ML estimates for possibly hypothetical materials.

| formula | space group | case | method | remark | result |
|---|---|---|---|---|---|
| ThMgAl | P-62m | - | ML-r²SCAN | - | ρ(300 K) 64 uOhm cm |
| (111) monoclinic MoOF6 surface | Cm, #8 | - | ML-r2SCAN+U+rVV10 | - | E_surf 0.10 J m⁻² |
| (100) tetragonal Sn2CdMgP4 surface | I-4, #82 | from the bulk band edges | ML-r²SCAN | - | E_vac − E_VBM 5.62 eV |
| hexagonal GeO | P63/mmc, #194 | - | ML-r2SCAN+rVV10 | - | bulk modulus B 39.5 GPa |
| rhombohedral Sc2SeI2 | R-3m, #166 | - | ML-r²SCAN | - | shear modulus of elasticity 12.1 GPa |
| Fm-3m SrTe(100) on R-3m Sr3P2O8(0001) | - | - | ML-r2SCAN+rVV10 | this method failed a lab check | interfacial work of separation 0.48 J m⁻² |
| Ir(111) contact to α-In2Se3 monolayer (octahedral In down) | - | - | ML-r2SCAN+rVV10 | - | unrelaxed work of adhesion 1.65 J m⁻² |
| monoclinic Co2MgCa3Si6O18 | P21, #4 | - | ML-HSE06, on the structure from r2SCAN+U | - | ε_∞ 2.77 |
| junction between AlGaAs (Al content 31.25%) and In0.375Al0.3125Ga0.3125P, strained to GaAs0.625P0.375 (001) | - | - | ML-HSE06+SOC | this method failed a lab check | VBM of Al0.3125Ga0.6875As relative to In0.375Al0.3125Ga0.3125P 0.55 eV |
| tetragonal LiBSe2 | P-4m2, #115 | - | ML-r2SCAN+rVV10 | - | effective mass of a hole (m*_h) 0.51 m0 |
| Mg on AlN(10-10) | - | - | ML-r²SCAN | - | interfacial energy per unit area (γ_int) 1.50 J m⁻² |
| Pnnm Pd2B(101) on P63/mmc WS2(0001) | - | - | ML-r2SCAN+rVV10 with HSE06 band edges | this method failed a lab check | barrier height Φ_Bn 0.70 eV |